A fitted model's guesses (not simulated directly):

Zr₆As₃Pd₂C in #166
functional: ML-PBEsol
ρ_calc: 7.66 g/cc

Ac2Pd2O5 in P42/m
functional: ML-r2SCAN
ρ_calc: 9.2 g/cc

Sr2CaSi3O9 in P4/mbm
functional: ML-r2SCAN
ρ_calc: 3.60 g/cc

palladium indium selenide (PdInSe) in #198
functional: ML-r2SCAN
ρ_calc: 7.93 g/cc